Values estimated by a neural network for materials that may not exist (not first-principles results)

We ran ML-r²SCAN on Ag with Ga in solid solution (700 K) and found that its free energy change per solute atom on segregation from the bulk to grain boundaries is -0.19 eV. We ran ML-HSE on C replacing Sb in Al3 Ge2 O14 Sb1 Sr3 (P321) (remark: further charges may be stable) and found that its ε(+1/0) − Ev is 1.22 eV.